Machine-learning estimates, not calculations

| crystal | symmetry | system | functional | result |
|---|---|---|---|---|
| hexagonal GaN | - | nitrogen vacancy adjacent to a lithium interstitial defect | surrogate HSE06 | complex binding energy (V(N)[1-] + Li(i)[1+] ⇌ (V(N)-Li(i))[0], positive if bound) 1.29 eV |
| monoclinic HfO2 | P2_1/c | copper interstitial defect adjacent to a lithium interstitial defect | ML-estimated HSE06 | complex binding energy (EF = Ev + Eg/2, positive if bound) 0.01 eV |
| 3C-SiC | F-43m | vacancy of Si next to interstitial Ni | ML-estimated HSE06 | complex binding energy (neutral defects, positive if bound) 2.7 eV |
| wurtzite AlN | - | substitutional sulfur on the nitrogen site adjacent to substitutional antimony on the aluminum site | surrogate HSE06 | complex binding energy (p-type limit, EF = Ev, positive if bound) -1.34 eV |
| monoclinic O2Zr | - | substitutional arsenic on the oxygen site adjacent to substitutional tin on the zirconium site | ML-HSE06 | complex binding energy (As(O)[2+] + Sn(Zr)[0] ⇌ (As(O)-Sn(Zr))[2+], positive if bound) 0.7 eV |
| Al2O3 | R-3c | interstitial molybdenum diffusion, corundum, charge state +6 | estimated r2SCAN | migration barrier 4.2 eV |
| diamond cubic Si | Fd-3m | copper interstitial defect adjacent to a copper interstitial defect | ML-estimated HSE06 | complex binding energy (Cu(i)[1+] + Cu(i)[1+] ⇌ (Cu(i)-Cu(i))[2+], positive if bound) -0.21 eV |